formula & method & areal energy density of the interface [J/m2] \\
\hline
Sm on SiGe(110) & ML-r²SCAN & -2.3 \\
YB₁₂/Si(100) stack & ML-r²SCAN & 1.6 \\
CrGe/InAs(110) stack & ML-r²SCAN & 1.3 \\
Mo5Si3 on GaN(0001) & ML-r²SCAN & 2.2 \\
La2Ni3 on CdS(10-10) & ML-r²SCAN & -2.4 \\
TaGe₂/InGaAs₂(110) stack & ML-r²SCAN & 1.1 \\
Hf₅Si₃/CdSe(0001̄) stack & ML-r²SCAN & -0.2 \\
Pt₃Ga/InAlAs₂(001) stack & ML-r²SCAN & 0.2 \\
Tb/In₂AsP(110) stack & ML-r²SCAN & -3.7 \\
ScGe/Ga₂AsP(110) stack & ML-r²SCAN & -0.2 \\
ZrNi₂Si₂/AlAs(001) stack & ML-r²SCAN & 1.2 \\
YRh₂/CdSe(101̄0) stack & ML-r²SCAN & -0.2 \\